Learned estimates of DFT results (not calculations)

At the ML-r2SCAN meta-GGA level, Mn3VTe (Pmc21) shows a formation energy with SOC of -0.09 eV per atom. According to ML-r2SCAN+rVV10, the barium zirconium arsenide Ba4ZrAs4 (P4_2/nmc) has an electron effective mass along c of 0.99 m0.